These calculated values have been blurred a little, so none is exact

According to approximate HSE, the (Al_Ga + Mn_Ga) complex in alpha-GaN has a transition level below conduction band (0/-1) of 1.1 eV. At the approximate HSE level, the (S_O + Sn_Ga) complex in beta-Ga2O3 (C2/m) (remark: S_O–Sn_Ga(+5) may not be converged; S_O(+4) may not be converged; the host may rearrange around S_O(+4)) shows a binding energy (positive if they attract) (S_O(+4) + Sn_Ga(+1) → S_O–Sn_Ga(+5)) of -1.87 eV. At the approximate HSE level, the (V_N + V_Si) complex in sinoite (Si2N2O) (remark: v_N–v_Si can rearrange into a lower defect; v_N can rearrange into a lower defect; v_Si can rearrange into a lower defect) shows a binding energy (positive if they attract) (v_N(+1) + v_Si(-1) → v_N–v_Si(0)) of 4.68 eV. At the approximate HSE level, the (Ta_Hf + Y_Hf) complex in HfO2 (Pca21) (remark: some electrons of Ta_Hf–Y_Hf(-3) may be the host's own; some electrons of Ta_Hf–Y_Hf(-4) may be the host's own) shows a transition level above valence band (-3/-4) of 5.38 eV. At the approximate HSE level, interstitial chromium diffusion in zinc-blende BAs (1+ charge state, unpaired electrons: 5) shows a migration barrier (in all three dimensions) of 1.44 eV. At the approximate HSE level, the (Mg_Al + H_i) complex in wurtzite AlN shows a binding energy (positive if they attract) (Mg_Al(-1) + H_i(+1) → Mg_Al–H_i(0)) of 0.96 eV. According to approximate HSE, the (La_Al + La_Al) complex in alpha-Al2O3 (R-3c) has a binding energy (positive if they attract) (La_Al(+1) + La_Al(+1) → La_Al–La_Al(+2)) of 0.38 eV. At the approximate HSE level, vacancy-assisted diffusion of substitutional nitrogen on selenium sites in zinc-blende ZnSe (1+ charge state) shows a migration barrier (in all three dimensions) of 2.44 eV. According to approximate r²SCAN, interstitial gallium diffusion in 3C-SiC (3+ charge state) has a migration barrier (in all three dimensions) of 2.62 eV. According to approximate HSE, Te on P's site next to a vacancy of Ga in zinc-blende GaP (F-43m) has a transition level above valence band (+1/0) of 0.52 eV. According to approximate HSE, Bi on Si's site next to In on Si's site in diamond cubic Si (Fd-3m) has a binding energy (positive if they attract) (between neutral defects) of 1.16 eV. According to approximate HSE, the (C_S + O_S) complex in 2H-MoS2 (remark: C_S–O_S(-1) has its parts in two layers; at or just beyond a band edge in HSE06) has a transition level above valence band (-1/-2) of 1.47 eV. According to approximate HSE, the (Ge_C + P_C) complex in cubic diamond (C) has a binding energy (positive if they attract) (Ge_C(0) + P_C(0) → Ge_C–P_C(0)) of -1.13 eV. At the approximate HSE level, the (Y_Zr + F_i) complex in monoclinic ZrO2 (remark: Y_Zr–F_i(0) can rearrange into a lower defect; the host may rearrange around Y_Zr–F_i(0); Y_Zr–F_i can rearrange into a lower defect; the host may rearrange around F_i(0); F_i can rearrange into a lower defect) shows a binding energy (positive if they attract) (between neutral defects) of 1.37 eV. According to approximate HSE, O vacancy in alpha-quartz SiO2 (P3221) has a transition level above valence band (+2/0) of 2 eV. According to approximate HSE, the (B_N + B_N) complex in h-BN (P63/mmc) has a transition level above valence band (-1/-2) of 5.1 eV. At the approximate HSE level, the (La_Hf + H_i) complex in hafnon (HfSiO4) shows a binding energy (positive if they attract) (La_Hf(+1) + H_i(+1) → La_Hf–H_i(+2)) of 0.14 eV. At the approximate HSE level, the (Bi_Ge + Si_Ge) complex in diamond-cubic Ge shows a binding energy (positive if they attract) (Fermi level at the valence band's top) of -0.06 eV. At the approximate HSE level, vacancy-assisted diffusion of substitutional beryllium on zinc sites in zinc-blende ZnTe (2- charge state) shows a migration barrier (in all three dimensions) of 1.43 eV. At the approximate HSE level, the (Mg_Al + V_O) complex in rhombohedral AlLaO3 shows a transition level below conduction band (+2/+1) of 5.26 eV. At the approximate HSE level, the (Sn_In + Zn_Ga) complex in ZnGaInO4 (P2/m) (ordered alloy) shows a binding energy (positive if they attract) (Sn_In(+1) + Zn_Ga(0) → Sn_In–Zn_Ga(+1)) of 0.51 eV. At the approximate HSE level, the (Mg_Si + V_N) complex in beta-Si3N4 (P63/m) shows a transition level above valence band (-1/-2) of 4.31 eV. According to approximate HSE, the (La_Zr + Ti_Hf) complex in ordered Hf0.5Zr0.5O2 (Pc) (ordered alloy) has a transition level above valence band (0/-1) of 0.8 eV. According to approximate r²SCAN, Ga migration by the interstitial mechanism in BeO (P63mc) (wurtzite, charge +1) has a migration barrier (within the (0 0 1) plane) of 1.7 eV.